Q: What does ML-r²SCAN+rVV10 give for OsSn$_{7}$Mg$_{8}$Cu$_{8}$Ag$_{8}$O$_{32}$ (I$\bar{4}$)?
A: The rigidity modulus is 33.3 GPa.

Task: estimate the ML-r²SCAN+rVV10 result for MgSb$_{2}$S$_{4}$ (Pnma).
Answer: rigidity modulus 17.4 GPa